Predictions of a model fitted to DFT for known or invented materials (not first-principles results)

Formula	Space group	Method	Electronic contribution to the dielectric constant
Cs8Si3SnTe3S9	P-1	ML-r2SCAN and r2SCAN+rVV10	3.71
calcium magnesium tin fluoride CaMgSnF6	P312	ML-HSE06 hybrid DFT	2.40